Compound, Space group, Functional, Remark, Result
Zr3PtAs, #162, ML-r2SCAN+rVV10, -, formation energy -1.06 eV per atom
"InAlP (In fraction 0.0625)/AlGaP (Al fraction 0.0625) heterojunction, (001) orientation, at the in-plane lattice constant of GaAs0.3125P0.6875", -, ML-HSE06 + spin-orbit coupling, this method failed a lab check, hole barrier from the first layer into the second -0.55 eV